These calculated values have been blurred a little, so none is exact.

For the phosphorus impurity occupying germanium site 3 in plane 5, surrounded by 3 Ge and 1 Si, at an amorphous Ti0.50(Si,Ge)0.50 contact on Si0.5Ge0.5 (sample 9), approximate r²SCAN (Ansatz, on VASP's structure) gives the shift of the electron barrier as about -0.82 eV.
As for a Σ27(115) copper grain boundary with sulfur replacing the host atom at the spacious site in a cell enlarged by a factor of 2, the segregation energy per defect with approximate r²SCAN (Ansatz, on a learned potential's structure, mesh ang: 32) comes out at -0.60 eV.
For monolayer lead iodide stacked on monolayer WSi2N4, approximate r²SCAN+rVV10 with HSE06 band edges gives the electron barrier from the lower sheet into the upper as about -1.1 eV.
Approximate r²SCAN partition energy (inside AlAs less inside GaAs) for Zn substituting for Al or Ga at the AlAs/GaAs(001) interface (2D concentration of 1.56×10¹⁴ atoms per cm²): about 0.31 eV.
Within approximate r²SCAN+rVV10 with HSE06 band edges, the conduction offset (film less substrate) for the brownmillerite barium indate (100)/tetragonal InGaSb2(112) [zincblende (110)] heterojunction comes to about 0.0 eV.
According to approximate HSE06, the transition level above valence band (+1/0) for the As–In complex (As_N–In_Ga) in GaN equals about 0.6 eV.
[approximate r²SCAN] The migration barrier (in all three dimensions) for K migration by the interstitial mechanism in LaAlO3 (R-3c, rhombohedral, charge +1) is 1.3 eV.
In the approximate r²SCAN+rVV10 description of the nickel ditelluride/hafnium disulfide monolayer contact, the unrelaxed work of separation is 0.2 J/m².
Q: What is the approximate HSE06 transition level below conduction band (0/-1) for the N–vacancy complex (N_O–V_O) in Cu2O (Pn-3m)? A: 1.9 eV.
The short answer is that the approximate r²SCAN+rVV10 with HSE06 band edges hole barrier from the lower sheet into the upper for monolayer arsenene stacked on monolayer tin selenide (remark: this method failed a lab check: barrier for holes) is 1.25 eV.
With approximate r²SCAN, the unrelaxed work of separation for largely disordered Ir3Tl/amorphous hafnium silicate (remark: a learned potential made the glass) is 0.8 J/m².
We consider diffusion of the P_N-V_N complex in GaN (q = +1), for which the approximate r²SCAN top of the highest hop in which the guest moves is 3.6 eV.
This section concerns the 6H silicon carbide (0001)B/trigonal platinum disulfide (0001) heterojunction, whose valence offset (film less substrate) in approximate r²SCAN+rVV10 with HSE06 band edges is 0.20 eV.
When the β-Ga2O3–β-Al1.5In0.5O3 heterointerface (substrate: β-Ga2O3(001)) is treated with approximate dielectric-dependent hybrid + spin-orbit coupling, the electron barrier from the first layer into the second is 1.18 eV.
Approximate HSE06 predicts the migration barrier (in all three dimensions) for He migration by the interstitial mechanism in SiC (F-43m, 3C, charge 0) to be about 1.53 eV.
Estimated unrelaxed work of separation for the cobalt disilicide (111)/WSSe monolayer (Se side down) contact (approximate r²SCAN+rVV10): about 0.3 J/m².
Next is monolayer GeBi2Te4 stacked on monolayer platinum disulfide (remark: this method failed a lab check: barrier for holes), where approximate r²SCAN+rVV10 with HSE06 band edges puts the hole barrier from the lower sheet into the upper at -1.5 eV.
Here the migration barrier (within the (0 0 1) plane) for interstitial Cl (Cl_i) diffusion in tetragonal SnO (P4/nmm, q = -1) is given by approximate HSE06 as about 0.05 eV.
